Machine-learning estimates, not calculations

crystal; symmetry; system; functional; remark; result
bixbyite In2O3; -; Al on In's site next to Re on In's site; estimated HSE06; -; Fermi-level-dependent binding energy at the host's own trapped hole's level -0.07 eV
baddeleyite (ZrO2); -; Fe occupying one Zr site as a nearest neighbour of Ge substituting for Zr; ML-estimated HSE06; -; neutral complex dissociation energy 0.23 eV
alpha-Al2O3; R-3c; Cu on the Al sublattice paired with an interstitial K atom at nearest-neighbour distance; ML-estimated HSE06; -; energy released by the reaction Cu_Al(-1) + K_i(+1) → Cu_Al–K_i(0) 0.95 eV
2H-MoS2; P63/mmc; substitutional In on the Mo site with one C atom in place of a host S atom as its nearest neighbour; ML-estimated HSE06; -; fixed-charge binding energy (q = -1) 0.46 eV
β-Si3N4; -; Be_Si-Fe_i pair; surrogate HSE06; -; binding energy (positive if they attract) (between neutral defects) 5.5 eV
HfSiO4; I41/amd; P on Si's site next to Zr on Si's site; ML-estimated HSE06; -; complex binding energy for total charge +1 0.11 eV
rutile TiO2; P42/mnm; In at a site normally held by Ti in the first coordination shell of the Nb_Ti substitutional defect; ML-estimated HSE06; shallow levels aren't counted; ε(+1/0) − E_V 0.3 eV
2H-WS2; -; P_S-V_S complex; surrogate HSE06; -; binding energy at E_F = mid-gap 0.05 eV
zinc-blende InP; F-43m; nearest-neighbour pair of the Li_i defect and substitutional Sn on the In site; ML-estimated HSE06; -; energy released by the reaction Sn_In(+1) + Li_i(+1) → Sn_In–Li_i(+2) -0.35 eV
rhombohedral LaAlO3; -; Hf_La-Na_La complex; ML-HSE06; shallow levels aren't counted; transition level above valence band (+2/+1) 0.01 eV
β-Ga2O3; -; substitutional Fe on the Ga site and C at a site normally held by O on neighbouring sites; ML-estimated HSE06; -; binding energy (positive if they attract) (C_O(+4) + Fe_Ga(+1) → C_O–Fe_Ga(+5)) 0.16 eV
monoclinic HfO2; -; Y on Hf's site next to interstitial Co; ML-HSE06; -; binding energy for E_F pinned at mid-gap 0.61 eV
low quartz (SiO2); -; Al-on-Si substitution next to a single O interstitial; surrogate HSE06; -; reaction energy gain for Al_Si(0) + O_i(+1) → Al_Si–O_i(+1) 1.71 eV
ZnTe; F-43m; La_Zn-V_Zn complex; surrogate HSE06; shallow levels aren't counted; ε(+1/0) − E_V 0.13 eV
hexagonal La2O3; -; 1NN complex of Si at a site normally held by La with Ga at a site normally held by La; estimated HSE06; shallow levels aren't counted; transition level for -1/-3 relative to the VBM 4.76 eV
zinc-blende GaAs; -; Al on Ga's site next to Nb on Ga's site; ML-HSE06; -; equilibrium binding energy at mid-gap 0 eV
ceria (CeO2); Fm-3m; La_Ce-V_O complex; ML-HSE06; shallow levels aren't counted; +2/+1 level relative to the VBM 0.41 eV
cuprite Cu2O; -; interstitially diffusing Si with charge 0; ML-predicted r2SCAN; -; diffusion barrier 0.67 eV
h-BN; P63/mmc; 1NN complex of substitutional N on the B site with substitutional Ta on the B site; ML-HSE06; shallow levels aren't counted; transition level below conduction band (+2/+1) 3.52 eV
romarchite (SnO); -; complex of Ta replacing a Sn atom and a Be_i interstitial; ML-HSE06; shallow levels aren't counted; thermodynamic +3/+1 level above the valence band 0.57 eV
4H-SiC; -; complex of boron replacing a silicon atom and indium in place of one carbon atom; ML-HSE06; -; charge-conserving binding energy for B_Si(-1) + In_C(-1) → B_Si–In_C(-2) 0.44 eV
Ge; Fd-3m; migration of interstitial Sb, diamond-cubic, charge -1; surrogate HSE06; -; migration barrier 0.93 eV
B3 AlAs; -; Mg_Al substitutional defect and interstitial Be on neighbouring sites; surrogate HSE06; shallow levels aren't counted; +1/-1 charge-state transition energy above the VBM 1.61 eV
fluorite CaF2; -; Si_Ca-Si_Ca pair; ML-predicted HSE06; -; defect-pair binding energy for Si_Ca(+2) + Si_Ca(+2) → Si_Ca–Si_Ca(+4) -0.22 eV